These calculated values have been blurred a little, so none is exact

4H-SiC (space group P6_3mc, No. 186), germanium atom occupying a silicon lattice site paired with a gallium atom occupying a silicon lattice site (GeSi–GaSi) | approximate HSE06 | ε(0/-) − Ev 0.28 eV
ferroelectric orthorhombic HfO2, lanthanum atom occupying a hafnium lattice site paired with a carbon atom occupying an oxygen lattice site (LaHf–CO) | approximate HSE06 (remark: the host may rearrange around C_O–La_Hf(+5); C_O–La_Hf(+5) may not be converged) | Ec − ε(5+/+) 2.88 eV